A fitted model's guesses for known or invented materials (not simulated directly).

compound; symmetry; case; functional; surface energy [J m⁻²]
B14S; R3m; (11-20) surface; ML-DFT (r2SCAN); 2.59
(01-11) SrAs2 surface; P-3m1; -; ML-r2SCAN+D4; 0.45